* tetragonal Ga10La2Rh (I4/mmm): ML-r2SCAN reflectivity at 450 nm 59 %